Estimates for ideal, clean interfaces

Calculations on Be(0001) on LiTaO3(10−10) (lithium niobate structure) with ML-r²SCAN+rVV10 (remark: this method failed a lab check: a work of adhesion's change between two substrates) yield an interfacial work of separation of 0.88 J/m2.
With ML-r²SCAN+rVV10, we obtain for Pmmn Cu3Ge(001) on R-3m RbSmSe2(10-11) (remark: this method failed a lab check: work of separation) an interfacial work of separation of 0.62 J/m2.
With ML-r²SCAN+rVV10, we obtain for Er(0001) (P6$_3$/mmc) on CuAl$_2$(101) (I4/mcm) an interfacial work of separation of 3.01 J/m2.
Calculations on I4/mmm In(110) on P63/m Nb3Se4(10-10) with ML-r²SCAN+rVV10 yield an interfacial work of separation of 1.25 J/m2.
Calculations on ThGe(100) (Fm$\bar{3}$m) on WS$_2$(0001) (P6$_3$/mmc) with ML-r²SCAN+rVV10 (remark: this method failed a lab check: work of separation) yield an interfacial work of separation of 0.55 J/m2.
Calculations on Pnnm PtGe2(101) on P42/mnm SnO2(110) with ML-r²SCAN+rVV10 (remark: this method failed a lab check: work of separation) yield an interfacial work of separation of 1.37 J/m2.
With ML-r²SCAN+rVV10, we obtain for MnF$_2$(100) (P4$_2$/mnm) on XeF$_4$(10$\bar{2}$) (P2$_1$/c) an interfacial work of separation of 0.79 J/m2.
With ML-r²SCAN+rVV10, we obtain for PtIn$_2$(110) (Fm$\bar{3}$m) on ZnTe(100) (F$\bar{4}$3m) (remark: this method failed a lab check: work of separation) an interfacial work of separation of 0.89 J/m2.